compound  space group  case  method  remark  ε(0/-) − E<sub>v</sub> [eV]
Mg<sub>2</sub>GaAsN<sub>4</sub>  Pmn2<sub>1</sub>  Mg<sub>Ga</sub>  ML-DD-RSH-CAM  further charges may be stable  1.13
Ag<sub>2</sub>CdGeS<sub>4</sub>  Pmn2<sub>1</sub>  N<sub>S</sub>  ML-DD-RSH-CAM  further charges may be stable  1.09
CuC<sub>2</sub>N<sub>3</sub> (copper(I) dicyanamide)  Cmcm  Co<sub>Cu</sub>  ML-r2SCAN+rVV10 with HSE06 band edges  further charges may be stable  3.32
AuPS4  P-1  Sr on Au's site  ML-HSE06  further charges may be stable  0.78
SrTc(PO4)2  C2/m  N on O's site  ML-HSE06  further charges may be stable  1.82
Er<sub>3</sub>Sb<sub>5</sub>O<sub>12</sub>  I-43m  N<sub>O</sub>  ML-DD-RSH-CAM  further charges may be stable; 4f levels left out  1.74
Ba<sub>7</sub>CuPb<sub>8</sub>O<sub>24</sub>  Pnma  Fe<sub>Pb</sub>  ML-r2SCAN with HSE06 band edges  further charges may be stable  0.94
Zr<sub>3</sub>TiO<sub>8</sub>  I-42m  Mn<sub>Zr</sub>  ML-HSE06  further charges may be stable  1.95
NaZnInTe<sub>3</sub>  Cm  Sn<sub>In</sub>  ML-HSE06  further charges may be stable  1.33
Ca3AsCl3  Pm-3m  C on As's site  ML-HSE06  further charges may be stable  1.16
La3YO6  R-3  Fe on Y's site  ML-HSE06  further charges may be stable  3.20
ScY<sub>7</sub>O<sub>12</sub>  C2/c  Zr<sub>Y</sub>  ML-HSE06  further charges may be stable  5.43
yttrium orthoaluminate perovskite  -  Vac<sub>O</sub>  ML-HSE06  further charges may be stable  6.67
GeSi  F-43m  Nb on Si's site  ML-r2SCAN with HSE06 band edges  further charges may be stable  0.87
Ca<sub>2</sub>V<sub>2</sub>O<sub>7</sub> (calcium pyrovanadate)  P-1  Ca<sub>V</sub>  ML-r2SCAN with HSE06 band edges  further charges may be stable  2.31
BeB<sub>2</sub>S<sub>4</sub>  P2<sub>1</sub>/c  S<sub>B</sub>  ML-HSE06  further charges may be stable  1.68
Ba<sub>2</sub>Zr<sub>3</sub>ReF<sub>20</sub>  P1  F<sub>i</sub>  ML-r2SCAN with HSE06 band edges  further charges may be stable  1.49
Hg2Ge2AsP3  C2  N on P's site  ML-r2SCAN with HSE06 band edges  further charges may be stable  0.65
CdZnTe<sub>2</sub>  Cm  N<sub>Te</sub>  ML-HSE06  further charges may be stable  0.05
CaTi<sub>5</sub>O<sub>11</sub>  P2<sub>1</sub>/c  Vac<sub>O</sub>  ML-HSE06  further charges may be stable  3.96
LuNbO<sub>4</sub> (lutetium niobate)  C2/c  N<sub>O</sub>  ML-HSE06  further charges may be stable  1.85
CaSiN<sub>2</sub> (calcium silicon nitride)  I-42d  Vac<sub>N</sub>  ML-DD-RSH-CAM  further charges may be stable  4.24
BeSnAsP  I2<sub>1</sub>2<sub>1</sub>2<sub>1</sub>  Al<sub>Sn</sub>  ML-HSE06  further charges may be stable  0.02
TlHCO2  Pnna  N on O's site  ML-r2SCAN with HSE06 band edges  further charges may be stable  1.85